Estimates, from a fitted model

fwiw the ML-estimated room-temperature thermal conductivity of Rb2KScCl6 is 1.40 W/m·K
fwiw the ML-estimated room-temperature thermal conductivity of Mg₂Si₀.₅₂Ge₀.₄₈ is 2.22 W/m·K